Estimates from a network trained on simulations for known or invented materials

compound	symmetry	method	predicted band gap [eV]
monoclinic Ba$_5$SrCa$_5$MgP$_8$	C2, No. 5	ML-HSE06	1.77
trigonal PuIBr	P3m1, No. 156	ML-HSE06	0.10
orthorhombic AgGa$_4$Se$_7$	Pmn2$_1$, No. 31	ML-HSE06	0.00
orthorhombic Rb$_4$OF$_2$	Cmmm, No. 65	ML-DD-r2SCANH with spin-orbit coupling	3.88
tetragonal MgZrNi$_2$P$_2$	I$\bar{4}$2d, No. 122	ML-HSE06	0.39
rhombohedral Ca$_5$Co$_8$Rh$_{12}$O$_{40}$	R$\bar{3}$m, No. 166	ML-HSE06	0.00
Mg2ScTa2O8	P1	ML-DD-r2SCANH	1.84
HgGdBr4	P-1	ML-HSE06	3.09